Estimated by a model fitted to DFT

Compound & Space group & Case & Theory & Remark & Result \\
\hline
low quartz (silicon dioxide) & - & tellurium-vacancy pair (TeO–VSi) & ML-estimated HSE06 & shallow levels aren't counted & (−/2−) defect level above the top of the valence band 5.66 eV \\
4H-silicon carbide & P63mc & palladium-nickel pair (Pd(C)–Ni(i)) & estimated HSE06 & shallow levels aren't counted & (−/2−) defect level above the top of the valence band 2.9 eV \\
β-gallium(III) oxide & C2/m & sulfur-silicon pair (SO–SiO) & ML-estimated HSE06 & shallow levels aren't counted & (6+/4+) defect level above the top of the valence band 1.03 eV \\
theta-aluminum oxide & - & iron-sodium pair (FeAl–NaAl) & ML-HSE06 & shallow levels aren't counted & (+/0) defect level above the top of the valence band 0.63 eV \\